Rough figures, taken from calculations and perturbed at random.

Going by approximate r²SCAN+rVV10 with HSE06 band edges, the conduction band step from PtSeS to LaOCl for LaOCl/PtSeS bilayer should be about 2.2 eV.
We consider Si in place of Ge at the interface of GaAs on Ge(110) (1.46×10¹⁴ per cm²), for which the approximate r²SCAN segregation energy relative to bulk germanium is about -0.02 eV.
At the approximate HSE level, the Em (3D) for P interstitial migration in BAs (boron arsenide) (F4̄3m, cubic, zinc-blende, 1+ charge state) is about 0.67 eV.
If you need the E_seg per defect for a Σ9(114) tungsten bicrystal with boron occupying grain-boundary interstice 1, approximate HSE06 (Ansatz, on a learned potential's structure, coarse mesh) gives about -4.1 eV.
The short answer is that the approximate HSE segregation energy relative to bulk silicon for substitutional As on Ge or Si sites at the Si₀.₅Ge₀.₅/Si(001) interface (1.69×10¹⁴ atoms/cm²) (remark: the alloy is an ordered stand-in) is about 0.04 eV.
In the approximate r²SCAN description of substitutional C on Ge or Si sites at the Si₀.₅Ge₀.₅/Si(001) interface (1.69×10¹⁴ atoms/cm²) (remark: the alloy is an ordered stand-in), the segregation energy relative to bulk silicon is about -0.12 eV.
In the case of the In₀.₅Ga₀.₅As/InP(001) heterojunction, the conduction band step from InP to In₀.₅Ga₀.₅As from approximate HSE is -0.43 eV.
Here the (-4/-2) charge transition level below the CBM for the (P_Si–B_Si) defect complex in sinoite (disilicon dinitride oxide) (remark: some electrons of B_Si–P_Si(-4) may be the host's own; B_Si–P_Si(-4) may not be converged; the host may rearrange around B_Si–P_Si(-4)) is given by approximate HSE as about 0.0 eV.
Approximate r²SCAN interface segregation energy with respect to a bulk-like site in GaN for Se in place of N at the interface of In0.25Ga0.75N on GaN(0001) (2.85×10¹⁴ per cm²): -0.54 eV.
Result for the (Fᵢ–As_Si) defect complex in zinc-blende Si₀.₅Ge₀.₅ (atomically ordered alloy) (remark: As_Si–F_i(+2) can rearrange into a lower defect), approximate HSE level, (0/+2) charge transition level below the CBM: about 1.02 eV.
The short answer is that the approximate HSE Em (3D) for Ti interstitial migration in LiTaO₃ (lithium tantalate) (R3c, rhombohedral, rhombohedral, 4+ charge state) is 3.35 eV.
Within approximate r²SCAN, the (-1/+3) charge transition level above the VBM for the (Nb_Zr–C_O) defect complex in m-zirconia comes to about 1.83 eV.
